# Learned estimates of DFT results for real and hypothetical materials (not simulated directly)

According to ML-hybrid DFT (HSE06), amorphous Si73Al23Sr4 oxynitride with 10% N (remark: a learned potential made the glass) has an estimated gap with tail states of 5.09 eV. At the ML-hybrid DFT (HSE06) level, amorphous Ge32S25Se43 (remark: a learned potential made the glass) shows an estimated gap without tail states of 2.46 eV. At the ML-hybrid DFT (HSE06) level, a-Ge35Te22S43 (remark: a learned potential made the glass) shows an estimated gap without tail states of 1.94 eV. At the ML-hybrid DFT (HSE06) level, amorphous Si36La36Au28 oxide (remark: a learned potential made the glass) shows an estimated gap with tail states of 4.37 eV. At the ML-hybrid DFT (HSE06) level, a-Ge19Si12As26Sb37Se6 (remark: a learned potential made the glass) shows an estimated gap without tail states of 1.39 eV. According to ML-r²SCAN+D3, a-As29Sb16Se55 (remark: a learned potential made the glass) has an estimated gap without tail states of 1.58 eV. At the ML-DFT (r2SCAN) level, a-Si0.62Mg0.38O1.178N0.295 (remark: a learned potential made the glass) shows an estimated gap with tail states of 3.53 eV. According to ML-DFT (r2SCAN), amorphous La57As30Al13 oxide (remark: a learned potential made the glass) has an estimated gap with tail states of 3.99 eV. At the ML-DFT (r2SCAN) level, amorphous Si78La22 oxynitride with 38% N (remark: a learned potential made the glass) shows an estimated gap with tail states of 3.28 eV. At the ML-DFT (r2SCAN) level, amorphous Si47Sc29Al16Ti8 oxynitride with 31% N (remark: a learned potential made the glass) shows an estimated gap with tail states of 2.48 eV. According to ML-DFT (r2SCAN), amorphous 54.2SrO·16.3Y2O3·25.3SiO2·4.2Al2O3 (remark: a learned potential made the glass) has an estimated gap with tail states of 3.91 eV. According to ML-hybrid DFT (HSE06), amorphous S58Al37Y5 oxynitride with 40% N (remark: a learned potential made the glass) has an estimated gap with tail states of 4.15 eV.